These calculated values have been blurred a little, so none is exact

Task: estimate the approximate HSE06 result for a Ti_Hf substitution next to an extra, interstitial H atom in o-HfO2 (Pca21).
Answer: binding energy with pair and constituents neutral 2.4 eV

Task: estimate the approximate HSE06 result for a complex of sodium substituting for zinc and a zinc interstitial in zincite (ZnO) (remark: Na_Zn–Zn_i(+1) has rearranged away from the named sites; a level of Na_Zn may be missing).
Answer: fixed-charge binding energy (q = +1) 2.31 eV

Q: What does approximate HSE06 give for the Sr_Hf substitutional defect adjacent to N occupying one O site in HfZrO4 (Pc) (an ordered alloy)?
A: The association energy for N_O(+2) + Sr_Hf(-2) → N_O–Sr_Hf(0) is 0.73 eV.

Q: What does approximate HSE06 give for a complex of substitutional N on the C sublattice and a C vacancy in 4H-SiC (P63mc)?
A: The reaction energy gain for N_C(+1) + v_C(-2) → N_C–v_C(-1) is 1.96 eV.

Q: What does approximate HSE06 give for Zn at a site normally held by Ga immediately neighbouring a single Sn atom replacing In in crystalline InGaZnO4, with Ga and Zn ordered in rows?
A: The binding energy associated with Sn_In(+1) + Zn_Ga(0) → Sn_In–Zn_Ga(+1) is -0.25 eV.

Task: estimate the approximate r2SCAN result for substitutional Cl on the F sublattice diffusing with a F vacancy carrying total charge +1 in fluorite CaF2.
Answer: migration barrier (in all three dimensions) 0.57 eV

Q: What does approximate HSE06 give for the N_C-O_C complex in C (Fd-3m)?
A: The binding energy for E_F pinned at mid-gap is 3.44 eV.

Q: What does approximate HSE06 give for migration of interstitial arsenic in GeO2 (P3121) (α-quartz, charge -1)?
A: The kinetic barrier to long-range diffusion (at least along [0 0 1]) is 1.64 eV.

Q: What does approximate HSE06 give for Ge at a site normally held by Y and the Ca_Y substitutional defect on neighbouring sites in cubic Y2O3 (remark: some electrons of Ca_Y–Ge_Y(-4) may be the host's own; some electrons of Ge_Y(-3) may be the host's own)?
A: The association energy for Ca_Y(-1) + Ge_Y(-3) → Ca_Y–Ge_Y(-4) is -0.37 eV.

Q: What does approximate HSE06 give for the O interstitial directly beside substitutional Ti on the In site in bixbyite In2O3?
A: The neutral binding energy is 0.95 eV.

Q: What does approximate HSE06 give for substitutional Cl on the Te sublattice diffusing with a Te vacancy carrying total charge +1 in ZnTe (F-43m) (zinc-blende)?
A: The migration enthalpy (in all three dimensions) is 1.96 eV.

Task: estimate the approximate HSE06 result for vacancy-mediated Fe_Y (V_Y partner) with charge -3 in YOF (rhombohedral, unpaired electrons: 5).
Answer: energy barrier for diffusion (excluding formation) (within the (0 0 1) plane) 3.42 eV

Task: estimate the approximate HSE06 result for the Mg_Sc-H_i complex in bixbyite Sc2O3.
Answer: charge-neutral pair binding energy 5.18 eV

Q: What does approximate HSE06 give for a complex of substitutional Ga on the Si sublattice and a Ga_Si substitution in diamond cubic Si (Fd-3m)?
A: The binding energy (positive if they attract) (Fermi level at the valence band's top) is 0.35 eV.

Task: estimate the approximate HSE06 result for mobile interstitial As, q = +1 in SiO2 (α-quartz, unpaired electrons: 2) (remark: The lowest form's or the saddle's largest moves, in the smaller cell and then in HSE06, add up to over 0.8 Å, so HSE06's value is less sure).
Answer: kinetic barrier to long-range diffusion (along [0 0 1]) 0.3 eV

Task: estimate the approximate HSE06 result for the O monovacancy and a vacant O site on neighbouring sites in wurtzite BeO (P63mc).
Answer: fixed-charge binding energy (q = +2) 0.18 eV